Neural-network predictions for possibly hypothetical materials (not calculations):

When CdTl2NpYSe5 (P2/m) is calculated with ML-HSE06, on the structure from r2SCAN+rVV10, the electronic permittivity in HSE06 is 7.96.